## orthorhombic RbZnCl₃ in Pnma, at 300 K
ML-r2SCAN+rVV10 results
lattice contribution to thermal conductivity in the isotopically pure limit: 0.70 W/mK

## a-GeSbTe (atomic ratio Ge:Sb:Te = 36:35:29)
ML-r2SCAN+rVV10 results
remark: a learned potential made the glass
density: 5.74 g cm⁻³

## cubic HgRh₂Se₄ in Fd3̄m, temperature: 300
ML-r2SCAN+rVV10 results
Tr(κL)/3 of the isotopically pure material at room temperature (BTE, r2SCAN functional): 4.3 W/mK

## hexagonal Li₂Y₆AuO in P6₃/m
ML-r2SCAN results
G: 24.0 GPa

## MgBe4Cd3Sn8P16 in I-4
ML-r2SCAN results
G: 40.6 GPa

## TaNi₂Ga/AlGaSb₂(110) Schottky junction
ML-r2SCAN with HSE06 band edges results
remark: this method failed a lab check
φBn: 0.34 eV

## Na0.5Ag0.5NbO3/Na0.5Ag0.5NbO3 on SrZrO3(001)
an ML model of a dielectric-dependent hybrid + SOC results
remark: this method failed a lab check
VBM of the first layer relative to the second layer: 0.03 eV

## a-BN:H (44 at.% B, 28 at.% N and 28 at.% H, 2.618 g/cm3)
ML-r2SCAN+rVV10 results
remark: a learned potential made the glass
formation energy: -0.40 eV per atom